| formula | method | minimum interfacial distance [Å] |
|---|---|---|
| ZnO (0001)A on CaCO3 (10-11) | ML-r2SCAN+rVV10 | 2.01 |
| KBr (100) on Mg3P2O8 (011) | ML-r2SCAN+rVV10 | 2.51 |
| Nb3Si (100) on TlI (010) | ML-r2SCAN+rVV10 | 2.81 |
| MnGa (101) on CaS (100), lattice match 2 | ML-r2SCAN+rVV10 | 2.55 |